Values estimated by a neural network for real and hypothetical materials (not calculations)

Crystal & Symmetry & System & Theory & Swap energy ΔE$_{swap}$ for two nearby atoms [eV] \\
\hline
SbTaO$_{4}$ & #13 & paired Sb-on-Ta and Ta-on-Sb antisites, charge: 0 & ML-DFT-r2SCAN & 2.13 \\
TlRh$_{2}$O$_{4}$ & #11 & paired Tl-on-Rh and Rh-on-Tl antisites, charge: 0 & ML-r2SCAN+U & 2.44 \\
Ba$_{2}$SmNbO$_{6}$ & #227 & paired Sm-on-Ba and Ba-on-Sm antisites, charge: 0 & ML-DFT-r2SCAN & 2.27 \\
MgZrN2 & P3m1 & Mg and Zr on each other's sites, charge: 0 & ML-DFT-r2SCAN & 0.77 \\
tetragonal Mn$_2$YGe$_2$ & I4/mmm, tetragonal & germanium–manganese anti-site defect pair, charge: 0 & ML-DFT-r2SCAN & 2.57 \\
Na$_{2}$LiUSe$_{4}$ & #69 & paired Li-on-Na and Na-on-Li antisites, charge: 0 & ML-DFT-r2SCAN & 0.13 \\
Ra2Sb2Te5 & P-1 & Ra and Sb on each other's sites, charge: 0 & ML-r2SCAN+rVV10 & 0.85 \\
K$_{2}$NaPdF$_{6}$ & #139 & paired K-on-Pd and Pd-on-K antisites, charge: 0 & ML-r2SCAN+rVV10 & 3.10 \\